Estimates, from a fitted model

# ML-estimated θ_D [K]; ML-estimated temperature of fusion [K]
Zr0.06B2Mo0.94 = 778 2651
FeErGe3 (space group I4mm) = 301 1257
Pd0.83Mn0.17 = 287 1604
AgGaRb2Te3 = 141 922
PbVS2 = 204 1377
Ca0.02Sr0.98O = 427 2644
CsAg5S3 = 164 1042
Pb0.2Sn0.8Se0.36Te0.64 = 193 1029
In2NaSrP3O12 = 452 1577
Mn5P0.88B2.12 = 592 1733
Pt0.67Rh0.33 = 310 2012
Ti0.96V0.1785Gd0.0315Cr1.83 = 458 1755
Pt7La2 = 236 2153
AuZrAs = 252 1628
As0.54Mn0.46 = 278 1122
MoGaSc = 371 1716
B2Co2Pr = 460 1773
TiCu9Mg2 = 327 1091
Nb0.72Rh1.28 = 366 1959
tin ditelluride = 153 842
Ni0.05Zr0.85Rh0.15Te3 = 184 1301
Ca3Si3Ga0.57Al1.43O12 = 752 1894
CuMg2Ca = 309 777
CrSe6N6 = 176 491
SnSb4In7 (space group P-3m1) = 148 573
Sn13Co4Y3 = 278 1112
Be(SbS2)2 = 221 857
ZrNiSi = 512 2034
Pd2In7Hf (space group I4/mmm) = 204 1041
LaCu2Rh2C = 287 1470
VNbTaHoB (space group Im-3m) = 304 1832
TiFe11Tb = 397 1550